Rough figures, taken from calculations and perturbed at random

A vacancy of Ge next to a vacancy of O in alpha-quartz GeO2 (space group P3121) was studied in approximate hybrid DFT (HSE06) (remark: v_Ge–v_O can rearrange into a lower defect; v_Ge can rearrange into a lower defect), where its binding energy of the complex (positive = bound) for V_Ge^× + V_O^• ⇌ (V_Ge–V_O)^• equals 4.28 eV.